Estimates, from a fitted model

Columns: ML-estimated stiffness coefficient C44 [gigapascals]; ML-estimated heat of formation [eV/atom]; ML-estimated melting temperature [kelvins]
Ni2NbIn = 85 -0.25 1625
La0.52Y0.48Cu2 = 17.3 -0.23 1092
GdRe2 = 66 -0.16 2433
Cs3CoI2Br3 = 4.62 -1.55 782
YbP2 = 43.3 -1.07 1635
Te0.6Re0.4 = 23.6 -0.15 1343
NO4Y = 35.7 -1.79 1192
CeTe13 (Fm-3c, cubic) = 13.9 -0.24 812
InIr2 = 76 -0.06 1775
B11.4F0.6Tb = 143 -0.43 2379
Ti0.22V0.78 = 39.6 -0.05 1820
YTlF6 = 24.8 -3.16 980
Ba3Fe2N4 = 26.1 -0.70 1350
Al0.8Co6.32Zr0.0264W0.8536 = 157 -0.09 1540
Be4Ge2OsO10 = 74 -2.29 1640
CaCd2 = 22.2 -0.32 972
NaBrSi2Cl8 = 4.47 -1.50 347
Ni2MnN = 75 -0.18 1358
PbMg0.48Nb0.52O3 = 72 -2.24 1600
EuCe3Rh3Pt3Ge9 = 52 -0.88 1494
La2Ni = 15.3 -0.22 914
Zr0.92Hf0.08 (P63/mmc) = 34.4 -0.08 1903
AlCl6Li3 = 14.6 -2.04 655
Sm2FeCo4Ge2 = 59 -0.48 1475